In place of calculations or measurements, all entries below give a machine-learned model's estimate of what the named method would yield. Some random noise has been added.

For reference, the ML-estimated r2SCAN relaxed work of separation for Sn(100) on tugarinovite-type MoO2(010) with B at 14.0 atoms per nm² trapped beneath the film (remark: not checked against measurements) is 0.8 J/m².
With ML-estimated r2SCAN, the film-substrate work of separation (including relaxation, with the impurity remaining on the surface where it is more stable) for the Sn(100)-on-Hf-ended orthorhombic perovskite-type SrHfO3(101) interface carrying N at an areal density of 10.5 nm^-2 (remark: not checked against measurements) is 0.02 J/m².
[ML-estimated r2SCAN+rVV10] The work of adhesion (energy per area to part the interface into relaxed surfaces, leaving the impurity where the energy is lower) for Fe2P-type Pd2Si(0001) covered first with C at 0.19 monolayer coverage and then with Ir(111) (remark: this method has passed no lab check, and failed one on pairs that react) is about 3.2 J/m2.
The ML-estimated r2SCAN+rVV10 functional places the work of separation (relaxed, with the impurity staying on whichever surface gives the lower energy) for the V(110)/TiO2(100) (rutile structure) stack with 11.1 atoms/nm² of Cl between the layers (remark: this method failed a lab check: a work of adhesion's change between two substrates) at 0.6 J/m².
In this work, the relaxed separation work (lower of the values for leaving the impurity on the film or on the substrate) for Ni(111) on Al2O3(11-20) (corundum structure) with 0.36 ML of Mg trapped beneath the film (remark: this method failed a lab check: a work of adhesion's change between two substrates) at the ML-estimated r2SCAN+rVV10 level is 1.9 J/m2.
ML-estimated r2SCAN+rVV10 separation energy per unit area (after relaxation, impurity kept on the side that minimizes the energy) for Pb(001) deposited over 4.6 atoms/nm² of H on β-YF3-type YF3(001) (remark: this method failed a lab check: a work of adhesion's change between two substrates): 0.3 J/m2.
Our ML-estimated r2SCAN estimate of the work of separation (relaxed, with the impurity staying on whichever surface gives the lower energy) for a film of Sn(100) on PtSi(111) (MnP structure) with O at a dose of 9.8e14 cm^-2 at the interface (remark: not checked against measurements) is 0.4 J/m2.
Density functional theory with ML-estimated r2SCAN+rVV10 puts the work of adhesion (energy per area to part the interface into relaxed surfaces, leaving the impurity where the energy is lower) for the RuAl(110)/baddeleyite-type ZrO2(111) boundary decorated with 1.0e15 O atoms per square centimetre (remark: this method failed a lab check: a work of adhesion's change between two substrates) at about 1.4 J/m2.
At the ML-estimated r2SCAN+rVV10 level, the work of adhesion (energy per area to part the interface into relaxed surfaces, leaving the impurity where the energy is lower) for the Pb(111)/Hf-ended HfB2(0001) (aluminium diboride structure) interface with 9.2 atoms of B per square nanometre (remark: this method has passed no lab check, and failed one on pairs that react) is about 2.4 J/m².
